Rough figures, taken from calculations and perturbed at random

We ran approximate r2SCAN on Be(i) [+2] in BAs (zinc-blende) and found that its activation energy for migration (in all three dimensions) is 0.91 eV.

When N(i) [+3] in TiO2 in I41/amd (anatase) is calculated with approximate r2SCAN, the migration barrier (in all three dimensions) is 1.39 eV.

When the -2 state of vacancy-mediated Cu_Ca (V_Ca partner) in CaF2 (fluorite-type, unpaired electrons: 1) is calculated with approximate r2SCAN, the energy barrier for diffusion (excluding formation) (in all three dimensions) is 1.88 eV.

When Au migration by the interstitial mechanism in La2O3 in P-3m1 (hexagonal, charge -1) is calculated with approximate r2SCAN (remark: In r2SCAN a form with the displaced host atom further from the guest, or the host further rearranged, lies up to 0.2 eV below the lowest compact form), the migration barrier (within the (0 0 1) plane) is 0.18 eV.

We ran approximate HSE06 on mobile interstitial Zr with charge +1 in AlAs in F-43m (zinc-blende, unpaired electrons: 3) (remark: If the spin changes on the way, to 1 unpaired electrons, the barrier in r2SCAN could be as low as 1.82 eV) and found that its long-range migration barrier (in all three dimensions) is 2.05 eV.

We ran approximate r2SCAN on He migration by the interstitial mechanism in GaAs in F-43m (zinc-blende, charge 0) and found that its migration energy (in all three dimensions) is 0.77 eV.

When the 0 state of mobile interstitial Pt in 3C-SiC is calculated with approximate HSE06, the migration enthalpy (in all three dimensions) is 2.32 eV.

We ran approximate HSE06 on W_int with charge +4 in InGaZnO4 (ordered crystalline) (remark: In r2SCAN a form with the displaced host atom further from the guest, or the host further rearranged, lies up to 0.8 eV below the lowest compact form) and found that its activation energy for migration (along [0 1 0]) is 1.38 eV.